Estimated by a model fitted to DFT

Crystal; Space group; System; Theory; Remark; Result
Al2O3; R-3c; P migration by the interstitial mechanism, corundum, charge +3; estimated HSE06; -; migration barrier 2.76 eV
ferroelectric orthorhombic HfO2; -; pair made of a sulfur atom occupying an oxygen lattice site and a lanthanum atom occupying a hafnium lattice site; estimated HSE06; -; Eb (positive if bound) for neutral pair from neutral constituents 1.36 eV
ZnO; -; migration of the titanium interstitial, 2+ charge state; ML-predicted r2SCAN; -; migration barrier 1.09 eV
C-type Y2O3; -; pair made of a hydrogen interstitial and a copper interstitial; ML-HSE06; -; Eb (positive if bound) for Cu_i⁺ + H_i⁻ -> (Cu_i–H_i)⁰ 0.62 eV
m-ZrO2; -; pair made of a fluorine interstitial and an arsenic atom occupying a zirconium lattice site; ML-estimated HSE06; -; Eb (positive if bound) for As_Zr³⁻ + F_i⁻ -> (As_Zr–F_i)⁴⁻ -0.16 eV
bixbyite In2O3; Ia-3; pair made of an oxygen vacancy defect and a tantalum atom occupying an indium lattice site; estimated HSE06; shallow levels aren't counted; (2+/4+) CTL above the VBM 2.09 eV
AlN; -; pair made of an iron interstitial and a zirconium atom occupying an aluminum lattice site; estimated HSE06; shallow levels aren't counted; (0/+) CTL above the VBM 4.32 eV
monoclinic ordered Hf0.5Zr0.5O2; Pc; pair made of a silicon atom occupying a hafnium lattice site and an antimony atom occupying a zirconium lattice site, long-range-ordered alloy; estimated HSE06; shallow levels aren't counted; (-/+) CTL above the VBM 3.87 eV